ML estimates for known or invented materials

Cs(BF₄)₂ (space group C2/m, monoclinic) by ML-DFT-r2SCAN => average electron effective mass 16.0 m_e
Si₀.₆₆Al₀.₃₄O₀.₇₅N₀.₇₂ glass by ML-r2SCAN+rVV10 (remark: a learned potential made the glass) => modulus of elasticity 174 GPa